Rough figures, taken from calculations and perturbed at random.

Result for $\mathrm{Pd_{i}}$ diffusion in wurtzite GaN (2+ charge state, unpaired electrons: 2) (remark: If the spin changes on the way, to 0 unpaired electrons, the barrier in r2SCAN could be as low as 0.41 eV; If the spin changes on the way, to 0 unpaired electrons, the barrier in HSE06 could be as low as 0.44 eV), approximate HSE06 hybrid DFT level, migration barrier within the (0 0 1) plane: about 0.77 eV.
According to approximate r2SCAN meta-GGA, the bulk-to-interface segregation energy ΔE$_{seg}$ (Si$_{0.5}$Ge$_{0.5}$ bulk reference) for H as an interstitial at the interface of Si0.5Ge0.5 on Si(110) (0.6×10¹⁴ per cm²) (remark: the alloy is an ordered stand-in) equals about 0.0 eV.
In the case of the carbon–vacancy complex (CSi–VSi) in 4H-SiC (remark: C_Si–v_Si can rearrange into a lower defect; v_Si can rearrange into a lower defect), the E$_{b}$ (($\mathrm{C_{Si}}$–$\mathrm{V_{Si}}$)$^{-}$ formed from $\mathrm{C_{Si}}^{0}$ + $\mathrm{V_{Si}}^{-}$, isolated defects minus complex) from approximate r2SCAN meta-GGA is 0.5 eV.
The value we adopt for the approximate r2SCAN meta-GGA work per unit area to separate the interface without relaxation of crystalline NbW on amorphous Al2O3 with 7 O/nm² between them (remark: a learned potential made the glass) is about 1.3 J/m^2.
The approximate HSE06 hybrid DFT value of the metastable (2+/+) defect level above the top of the valence band for the fluorine–vacancy complex (FO–VO) in theta-Al$_{2}$O$_{3}$ is about 2.4 eV.
The short answer is that the approximate PBE0 (3+/+) defect level above the top of the valence band for a chlorine-for-oxygen substitution (ClO) in monoclinic ZrO$_{2}$ (P2$_{1}$/c) (remark: the host may rearrange around Cl_O(+3)) is 0.99 eV.
Density functional theory with approximate r2SCAN meta-GGA puts the E$_{seg}$,min for the Ag(Br) alloy at 650 K at -1.2 eV.
Result for B on Be's site next to F on O's site in wurtzite BeO (P63mc) (remark: B_Be–F_O can rearrange into a lower defect), approximate PBE0 level, (+/0) defect level above the top of the valence band: 6.8 eV.
We consider the carbon–gallium complex (CO–GaHf) in ordered Hf$_{0.5}$Zr$_{0.5}$O$_{2}$ (Pc, ordered alloy phase), for which the approximate HSE06 hybrid DFT metastable (+/0) defect level above the top of the valence band is 3.24 eV.
For a NaCl-type NdTe(100)/cubic ZnS(110) stack (remark: this method failed a lab check: work of separation), the work of separation per unit area at the approximate r2SCAN+rVV10 level of theory is about 0.4 J/m^2.
Approximate r2SCAN+rVV10 with HSE06 band edges predicts the electron barrier from Ca$_{3}$PN into AlInAs$_{2}$ for a tetragonal AlInAs$_{2}$(112) [zincblende (110)]/cubic antiperovskite Ca$_{3}$PN(110) junction to be -0.25 eV.
The approximate r2SCAN+rVV10 number for the interface separation energy of Ir(111)/SnO(001) (litharge type) (remark: this method failed its lab check) is 2.0 J/m^2.
Density functional theory with approximate HSE06 hybrid DFT puts the energy of the highest-lying transition state in which the impurity atom moves for Si migration by the vacancy mechanism in ZnSe (F-43m, zinc-blende, on Zn's site, paired with a vacancy of Zn, charge 0) at 1.9 eV.
